Compound, Symmetry, Method, Remark, Predicted band gap [eV]
WMgCdCaO₆, No. 4, ML-HSE06 hybrid DFT, -, 4.75
NiPd2, I41/amd, ML-HSE06 hybrid DFT, -, 0.00
Li2ScCuCN, P21, ML-HSE06 hybrid DFT, -, 0.00
Rb₃B₃O₄(OH)₄·2H₂O, No. 36, ML-HSE06 hybrid DFT, -, 6.42
MgAl2Sb2S, Cmc21, ML-HSE06 hybrid DFT, -, 2.01
PrLiO₂, No. 166, ML-GW (G0W0 from HSE06), 4f levels left out, 6.00
CdBeGe₂P₄, No. 82, ML-HSE06 hybrid DFT, -, 1.70
ZrSc₅N₄, No. 164, ML-HSE06 hybrid DFT, -, 0.00
manganese(II) antimonate, No. 149, ML-HSE06 hybrid DFT, -, 2.41
CoSrSeS, No. 186, ML-HSE06 hybrid DFT, -, 2.45
YDyK₂Te₂Se₂, No. 2, ML-HSE06 hybrid DFT, 4f levels left out, 2.15
Al₂GeSb₂, No. 111, ML-HSE06 hybrid DFT, -, 0.63
Sr₃SiMo₂O₈, No. 8, ML-HSE06 hybrid DFT, -, 1.99
Am₈Si₇Te₃₂Au, No. 15, ML-HSE06 hybrid DFT, -, 0.00
AgTeS2O8, C2/m, ML-HSE06 hybrid DFT, -, 2.03
Ti₂Ra₂N, No. 11, ML-HSE06 hybrid DFT, -, 0.00
Ru₂Bi₃Ga₃O₁₂, No. 11, ML-HSE06 hybrid DFT, -, 1.61
BaH₂SnO₄, No. 11, ML-HSE06 hybrid DFT, -, 4.75
Mg₂₆RbSe₂₆I, No. 216, ML-HSEsol, -, 3.19
Bi₂PdFeZr₂, No. 122, ML-GW (G0W0 from r²SCAN), -, 0.74
SrZn₂HgTe₄, No. 121, ML-G0W0 with spin-orbit coupling, -, 1.49
Mn2VS4, Pnma, ML-HSE06 hybrid DFT, -, 0.15
Gd₃Li₃Te₂O₁₂, No. 230, ML-HSE06 hybrid DFT, -, 5.16
MnY₄O₇, No. 8, ML-HSE06 hybrid DFT, -, 3.40
SnSbSe₃, No. 160, ML-HSE06 hybrid DFT, -, 0.00
I₂ScCl₆, No. 2, ML-HSE06 hybrid DFT, -, 1.80
hilgardite-type Pb₂B₅O₉Br, -, ML-HSE06 hybrid DFT, -, 4.94
Nb₃GaN₆, No. 22, ML-HSE06 hybrid DFT, -, 1.28
InCdSN, No. 29, ML-HSE06 hybrid DFT, -, 1.31
KCs₂Sb₂Cl₉, No. 164, ML-HSE06 hybrid DFT, -, 2.89
HfCu₂O₄, No. 74, ML-HSE06 hybrid DFT, -, 2.55
Rb2GeSi3O9, P63/m, ML-HSE06 hybrid DFT, -, 6.34